Estimates from a network trained on simulations for real and hypothetical materials.

Sc5Pd6Zn (space group Immm) by ML-r2SCAN → estimated electronic band gap 0.00 eV
Rb2BaCaCl6 (space group P2_1/c) by ML-r²SCAN+rVV10 → E_form -2.65 eV atom⁻¹